Estimated by a model fitted to DFT

Crystal  Method  Remark  Work of separation W_sep [J/m²]
NiB(010) (Cmcm)/Ba2BiSbO6(11-20) (R-3) stack  ML-estimated r2SCAN+rVV10  this method failed a lab check: work of separation  1.16